This document contains no calculations or measurements, only machine-learned estimates of what each named method would give. Some random noise has been added.

Question: For the bismuth-on-Si substitution at the interface of ZrPt3 on SiGe(001) (remark: an idealized interface), what is the dopant segregation energy (positive if the dopant prefers the semiconductor interior to every interface site) in ML-predicted DFT (r2SCAN)? Answer: -0.5 eV.
Based on ML-predicted DFT (r2SCAN), the segregation energy (dopant energy at the best interface site minus that inside the semiconductor) for the alpha-FeSi2/silicon(001) interface with an extra iron atom between lattice sites (remark: an idealized interface) is estimated at -3.23 eV.
We consider the boron-on-Si substitution where TiAl2 (relaxed from COD 1528043) meets silicon(111) (remark: an idealized interface), for which the ML-predicted DFT (r2SCAN) interface segregation energy (referenced to the dopant inside the semiconductor, negative if the best interface site attracts it) is about -0.8 eV.
Property: segregation energy (best interface site versus semiconductor bulk, negative values favour pile-up); system: the niobium interstitial at the junction of Ti5Ge3 and germanium(001) (remark: an idealized interface); ML-predicted DFT (r2SCAN) value: -3.33 eV.
In this work, the segregation energy for the hafnium interstitial at the boundary between SiGe(001) and a film of molybdenum (remark: an idealized interface) at the ML-predicted DFT (r2SCAN) level is -2.6 eV.
For the Ag_i defect at the interface of MoIr (relaxed from COD 1523679) on SiGe(001) (remark: an idealized interface), the segregation energy (negative when the best interface site is more stable than a site inside the semiconductor) expected from ML-predicted DFT (r2SCAN) is -2.1 eV.
The segregation energy (dopant energy at the best interface site minus that inside the semiconductor) for a single nitrogen interstitial sitting between the tin film and the silicon(110) surface (remark: an idealized interface), according to ML-predicted DFT (r2SCAN), is about -1.38 eV.
This section concerns an extra chromium atom between lattice sites at the plane of contact between ScRh and SiGe(110) (remark: an idealized interface), whose segregation energy (negative when the best interface site is more stable than a site inside the semiconductor) in ML-predicted DFT (r2SCAN) is about -1.2 eV.
The ML-predicted DFT (r2SCAN) number for the interface segregation energy of one lithium atom in an interstitial position at the interface between V3Ge and silicon(110) (remark: an idealized interface) is about -0.7 eV.
Within ML-predicted DFT (r2SCAN), the interface segregation energy for an interstitial molybdenum atom at the SiGe(001) face beneath a layer of C49-TiSi2 (C49) (remark: an idealized interface) comes to -2.5 eV.
We consider the Nb_i defect located at the Si3Ge(001)/amorphous gallium oxide boundary (remark: an idealized interface; a learned potential made the glass), for which the ML-predicted DFT (r2SCAN) bulk-to-interface transfer energy (dopant energy at the best interface site minus that in the semiconductor) is -1.6 eV.
